# Learned estimates of DFT results for real and hypothetical materials (not calculations)

Cu1 Mn1 Ta2 (Fm-3m), (331) slab by ML-r2SCAN → E_surf 2.59 J/m^2
Nd1 O6 Sb1 Sr2 (P2_1/c) by ML-r2SCAN → hole mass 5.0 mₑ
C1 Hf2 (Pbcn), (100) slab by an ML model of the study of adsorption in HSE06+D4 (starting from r²SCAN's structures) → adsorption energy ΔE_H calculated with HSE06+D4 -1.53 eV
amorphous Ti0.71Ta0.18Zr0.11O1.82N0.18 by ML-r²SCAN+rVV10 (remark: a learned potential made the glass) → formation energy per atom -3.12 eV/atom
interface of SrSnO3 with Ca0.5Pb0.5Zr0.5Hf0.5O3, strained to PrScO3 (001) by an ML model of a dielectric-dependent hybrid + spin-orbit coupling (remark: this method failed a lab check) → valence band lineup (SrSnO3 measured from Ca0.5Pb0.5Zr0.5Hf0.5O3) -1.73 eV
Ir1 Pa1 Sn1 (F-43m), for T = 300 K by ML-r2SCAN → lattice thermal conductivity κl in the absence of isotopic disorder 6.7 W/m·K
interface of Hg0.6875Zn0.1875Cd0.125S0.0625Te0.9375 with MgS0.1875Se0.8125, strained to CdTe (001) by ML-HSE06 + spin-orbit coupling (remark: this method failed a lab check) → valence band lineup (Hg0.6875Zn0.1875Cd0.125S0.0625Te0.9375 measured from MgS0.1875Se0.8125) 1.48 eV
Li3 Na2 O4 Sc1 (Ibam) by ML-r2SCAN → electron effective mass m* 0.62 mₑ
Sb1 Sc3 Se2 (I4/mmm) by ML-r2SCAN → plasma energy 4.42 eV
Ag1 Pt5 Si2 (Pbam), (031) slab by ML-r²SCAN+rVV10 → E_surf 1.62 J/m^2
interface of β-AlGaO3 with β-AlIn0.5Ga0.5O3, strained to β-Al0.25In0.25Ga1.5O3 (010) by an ML model of a dielectric-dependent hybrid + spin-orbit coupling (remark: this method failed a lab check) → valence band lineup (β-AlGaO3 measured from β-AlIn0.5Ga0.5O3) 0.07 eV
Au3 Pt8 (C2/m), (112) slab by ML-r2SCAN → Ead of H using r²SCAN -0.65 eV
BeTe (beryllium telluride) (P6_3mc), (11-20) slab, from the bulk band edges by ML-HSE06 → ionisation energy 5.53 eV
Nb5In3 (P63/mcm) by ML-r2SCAN → formation enthalpy 0.00 eV/atom
Al8 Ni5 O26 Ta4 (R-3) by ML-r2SCAN → electron effective mass m* 11.4 mₑ
Al1 Cu3 S4 (P-43m) by ML-r2SCAN → formation enthalpy -0.61 eV/atom
Au2Ga4O9 (P-3c1) by ML-r2SCAN → ε∞ (r2SCAN) 5.95
ScSi(111)/LaB6(111) junction, lattice match 2 by ML-r²SCAN+rVV10 (remark: this method failed a lab check) → work per unit area to separate the interface into two free surfaces 1.79 J/m^2
Bi1 Co1 Th1 (P1), (101) slab by ML-r2SCAN → E_surf 1.02 J/m^2
Bi1 Er1 Pd1 (P6_3/mmc), neutral vacancy on the Er sublattice, Er-rich by ML-r2SCAN → formation energy E_f 2.06 eV
amorphous Se73Sr27 oxynitride with 35% N by ML-r2SCAN (remark: a learned potential made the glass) → estimated band gap including tail states 2.41 eV
Au2 Ca2 Sr1 (P4/mmm) by ML-r2SCAN → modulus of elasticity in shear 14.8 GPa
Fm-3m SrCl2(110) on Fm-3m KCl(100) by ML-r²SCAN+rVV10 with HSE06 band edges → valence band lineup (SrCl2 measured from KCl) 0.27 eV
Al1 Ca1 Ge1 Na1 O5 (P2_1) by ML-r2SCAN → modulus of elasticity in shear 50 GPa
Fe4 Hf2 In3 Zn3 (P4/mmm) by ML-r2SCAN → modulus of elasticity in shear 46.3 GPa
BAs(110)/CsS(101) junction, lattice match 4 by ML-r²SCAN+rVV10 (remark: this method failed a lab check) → work per unit area to separate the interface into two free surfaces 0.30 J/m^2
Nb2 O8 Te1 (P1) by ML-r²SCAN+rVV10 → electron effective mass m* 0.89 mₑ
O6 Sn3 W1 (C2/c), S in an interstitial position by an ML model of the study of a defect (r²SCAN+rVV10, against HSE06's band edges) (remark: further charges may be stable) → defect formation energy (DFE) with EF at the center of the band gap, under defect-favoring growth conditions 1.83 eV
InGaTe3 (Cm), (010) surface by ML-r²SCAN+rVV10 → ionisation energy 5.16 eV
amorphous Si74La26 oxynitride with 10% N by ML-r²SCAN with HSE06's shift (remark: a learned potential made the glass; this method failed a lab check) → estimated band gap energy by the Tauc method 5.75 eV
BaSrTi2O6(100) [perovskite (110)] with a BeO(11-20) overlayer by ML-r²SCAN+rVV10 with HSE06 band edges → valence band lineup (BeO measured from BaSrTi2O6) -0.33 eV
amorphous Al2O3-GeO2-TiO2 (molar ratio 25.8:42.8:31.4) by an ML model of a learned potential → mass density ρm 3.50 g/cc